These calculated values have been blurred a little, so none is exact

Si2N2O in Cmc21, nearest-neighbour configuration of a single F atom replacing O and a vacant Si site by approximate HSE06 (remark: the host may rearrange around F_O–v_Si(0)) -> 0/-1 ionization level above the VBM 2.49 eV